V2AuB2 [P4/mbm] / ML-DFT-r2SCAN / worst-axis ρ0λ 16.4 ×10⁻¹⁶ Ω m²
Sc12Ti6GaPt2 [P21212] / ML-DFT-r2SCAN / worst-axis ρ0λ 66 ×10⁻¹⁶ Ω m²
SrCaZn3Ge4N [P4mm] / ML-DFT-r2SCAN / worst-axis ρ0λ 120 ×10⁻¹⁶ Ω m²
MgPtCuRh [I-4m2] / ML-DFT-r2SCAN / worst-axis ρ0λ 11.0 ×10⁻¹⁶ Ω m²
Ge2MoAl [P4/mmm] / ML-DFT-r2SCAN / worst-axis ρ0λ 17.9 ×10⁻¹⁶ Ω m²
Al5CuAg2 [Pbam] / ML-DFT-r2SCAN / worst-axis ρ0λ 14.4 ×10⁻¹⁶ Ω m²
Ti6ZnGe2 [C2/m] / ML-DFT-r2SCAN / worst-axis ρ0λ 39.2 ×10⁻¹⁶ Ω m²
Mg5InPd4Pt2 [Pbam] / ML-DFT-r2SCAN / worst-axis ρ0λ 14.5 ×10⁻¹⁶ Ω m²